Machine-learning estimates, not calculations

compound  functional  remark  work of separation [J/m²]
film of hexagonal LaGa2(0001) on orthorhombic PtSi(101)  ML-r2SCAN+rVV10  -  3.03
Pnma CaTiO3(010) on Pa-3 FeS2(100)  ML-r2SCAN+rVV10  -  0.86
film of orthorhombic TiGe2(010) on orthorhombic FeAs2(101)  ML-r2SCAN+rVV10  this method failed a lab check: work of separation  2.17
film of trigonal Ni2In3(10-10) on cubic AlSb(111)B  ML-r2SCAN+rVV10  this method failed a lab check: work of separation  1.77
film of orthorhombic Pd3S(111) on cubic NbC(100)  ML-r2SCAN+rVV10  -  2.72
P21/m Ir4Si5(100) on P6/mmm YGa2(10-11)  ML-r2SCAN+rVV10  -  2.32
film of cubic LiGa(110) on monoclinic Co2Al9(001)  ML-r2SCAN+rVV10  -  2.01
film of cubic Cs(110) on monoclinic TiO(20-1)  ML-r2SCAN+rVV10  -  0.63